Estimates, from a fitted model

# ML-estimated work function Φ [eV]; ML-estimated bulk modulus [GPa]; ML-estimated melting point [kelvins]; ML-estimated highest optical phonon frequency [THz]
F: 6.54 4.0 78 33.2
BaAu6: 4.33 100 1300 4.20
TeSe0.98Br0.02: 5.05 18 600 5.92
La0.29Sr0.71B6 (No. 221): 2.52 160 2800 35.5
Fe0.8Cu0.2: 4.32 130 1400 8.87
Ce0.05Pr0.95: 2.97 29 1100 3.92
Ag3BiTe3: 4.86 30 810 4.68
Ca0.14Nd0.86B6: 2.88 170 2900 37.1
Ce0.97Ho0.03B6.2: 2.65 170 2900 38.8
In4Pt3: 4.51 130 1300 5.37
Ge(Mo3S4)2: 5.26 80 1500 13.3
KZr2GeH11: 4.01 36 910 50.7
Ce0.3Gd0.7B6: 2.98 170 2900 38.7
Cs2SeI6: 5.05 12 710 5.63
LiAs2Cr2: 3.22 60 1300 10.00
Li2CoSiO4: 4.45 100 1500 29.1